Estimates from a network trained on simulations for known or invented materials (not first-principles results).

Q: What does ML-r2SCAN give for a neutral nitrogen vacancy defect (Vac_N) in Sr₆Ag₂N (P2₁/c) (under nitrogen-rich conditions)?
A: The formation energy E_f is 2.1 eV.

Q: What does ML-r2SCANh give for a neutral tellurium vacancy defect (Vac_Te) in K₂Cu₂ZrTe₄ (C2/m) (under tellurium-rich conditions)?
A: The formation energy E_f is 2.6 eV.

Q: What does ML-r2SCAN+rVV10 give for a neutral aluminum vacancy defect (Vac_Al) in AlSb (under aluminum-rich conditions)?
A: The formation energy E_f is 3.1 eV.

Q: What does ML-r2SCAN give for a neutral phosphorus vacancy defect (Vac_P) in Nb₃P₄ (P6₃/m) (under phosphorus-rich conditions)?
A: The formation energy E_f is 2.6 eV.

Q: What does ML-r2SCAN give for a neutral nickel vacancy defect (Vac_Ni) in Ni₂TaZn (Fm-3m) (under nickel-rich conditions)?
A: The formation energy E_f is 1.0 eV.

Q: What does ML-r2SCANh give for a neutral N vacancy in Li3Sr2TaN4 (C2/c) (N-rich)?
A: The formation energy E_f is 4.1 eV.

Q: What does ML-r2SCAN+rVV10 give for a neutral sulfur vacancy defect (Vac_S) in BaSc₁₀Sb₉S₅ (R3) (under sulfur-rich conditions)?
A: The formation energy E_f is 4.7 eV.

Q: What does ML-r2SCAN+U give for a neutral barium vacancy defect (Vac_Ba) in Ba₈Ga₇O₂₂ (C2/m) (under barium-rich conditions)?
A: The formation energy E_f is 8.3 eV.

Q: What does ML-r2SCAN give for a neutral iron vacancy defect (Va_Fe) in FeVO₄ (I-4) (under iron-rich conditions)?
A: The formation energy E_f is 8.0 eV.

Q: What does ML-r2SCAN give for a neutral oxygen vacancy defect (Vac_O) in AgTcO₃ (R-3c) (under oxygen-rich conditions)?
A: The formation energy E_f is 3.1 eV.

Q: What does ML-r2SCAN+rVV10 give for a neutral silver vacancy defect (Vac_Ag) in Sc₄Al₃Ag₃Te₉O₃ (I2₁2₁2₁) (under silver-rich conditions)?
A: The formation energy E_f is 0.3 eV.

Task: estimate the ML-r2SCAN result for a neutral platinum vacancy defect (Vac_Pt) in Pt₃₁Si₁₂ (P321) (under platinum-rich conditions).
Answer: formation energy E_f 0.2 eV

Q: What does ML-r2SCAN give for a neutral Cu vacancy in CuAlSn2As4 (I-4) (Cu-rich)?
A: The formation energy E_f is 0.7 eV.

Task: estimate the ML-r2SCAN result for a neutral oxygen vacancy defect (Vac_O) in Ba₂TiO₄ (P4₃22) (under oxygen-rich conditions).
Answer: formation energy E_f 6.0 eV

Q: What does ML-r2SCAN give for a neutral Ge vacancy in SmCo2Ge2 (P4/nmm) (Ge-rich)?
A: The formation energy E_f is 2.1 eV.

Task: estimate the ML-r2SCAN result for a neutral Sr vacancy in Sr3Pd4Si4 (Immm) (Sr-rich).
Answer: formation energy E_f 3.4 eV

Task: estimate the ML-r2SCAN result for a neutral tellurium vacancy defect (Vac_Te) in CoTe₂ (Pa-3) (under tellurium-rich conditions).
Answer: formation energy E_f 1.6 eV

Task: estimate the ML-r2SCAN result for a neutral bismuth vacancy defect (Vac_Bi) in Y₅AuBi₃ (P6₃/mcm) (under bismuth-rich conditions).
Answer: formation energy E_f 3.5 eV

Q: What does ML-r2SCAN give for a neutral O vacancy in Sr3PbTe2Mo2O12 (Pm) (O-rich)?
A: The formation energy E_f is 3.3 eV.

Q: What does ML-r2SCAN give for a neutral Zr vacancy in HoZr2 (P63/mmc) (Zr-rich)?
A: The formation energy E_f is 2.1 eV.

Task: estimate the ML-r2SCAN result for a neutral rhodium vacancy defect (Vac_Rh) in CrRh₆Pt (P4/mmm) (under rhodium-rich conditions).
Answer: formation energy E_f 1.8 eV

Q: What does ML-r2SCAN give for a neutral O vacancy in Tl3Ga5O12 (Ia-3d) (O-rich)?
A: The formation energy E_f is 2.7 eV.

Q: What does ML-r2SCAN+U give for a neutral oxygen vacancy defect (Vac_O) in Na₈Cr₃TeO₁₆ (Pm) (under oxygen-rich conditions)?
A: The formation energy E_f is 1.4 eV.

Task: estimate the ML-r2SCAN result for a neutral silver vacancy defect (Vac_Ag) in Tl₂Ag₂TiTe₄ (P4₂/mcm) (under silver-rich conditions).
Answer: formation energy E_f 0.6 eV

Task: estimate the ML-r2SCAN result for a neutral oxygen vacancy defect (Va_O) in V₂O₅ (I4/mmm) (under oxygen-rich conditions).
Answer: formation energy E_f 1.0 eV

Q: What does ML-r2SCAN give for a neutral palladium vacancy defect (Vac_Pd) in LaPdCuP₂ (C2/m) (under palladium-rich conditions)?
A: The formation energy E_f is 1.4 eV.

Q: What does ML-r2SCAN give for a neutral carbon vacancy defect (Vac_C) in Y₄InSnC₂ (P-6m2) (under carbon-rich conditions)?
A: The formation energy E_f is 1.6 eV.

Task: estimate the ML-r2SCAN+rVV10 result for a neutral thallium vacancy defect (Vac_Tl) in Tl₉SmTe₆ (I4/m) (under thallium-rich conditions).
Answer: formation energy E_f 0.8 eV

Q: What does ML-r2SCAN give for a neutral strontium vacancy defect (Vac_Sr) in SrCaGe (Pnma) (under strontium-rich conditions)?
A: The formation energy E_f is 2.7 eV.

Q: What does ML-r2SCAN give for a neutral nitrogen vacancy defect (Vac_N) in Be₁₃C₅N₂ (P4/mmm) (under nitrogen-rich conditions)?
A: The formation energy E_f is 5.5 eV.

Q: What does ML-r2SCAN give for a neutral nitrogen vacancy defect (Vac_N) in Th₃Ti₄PN₅ (P2₁) (under nitrogen-rich conditions)?
A: The formation energy E_f is 4.0 eV.

Task: estimate the ML-r2SCAN+U result for a neutral oxygen vacancy defect (Vac_O) in RbDyO₂ (R-3m) (under oxygen-rich conditions).
Answer: formation energy E_f 7.2 eV